- RuW₅Hf₆ in Immm, No. 71: ML-r2SCAN cohesive energy with spin-orbit coupling 6.80 eV/atom
- AlLiFr₂Sb₂ in Ibam, No. 72: ML-r2SCAN+rVV10 shifted to the HSE06 gap onset of direct absorption at 10 per μm 2.26 eV
- Ag₆GeF₁₂ in R-3, No. 148: ML-r2SCAN states at the Fermi level 0.430 per eV per atom
- Gd(HCO₂)₃ in P1, No. 1: ML-r2SCAN Poisson ratio 0.306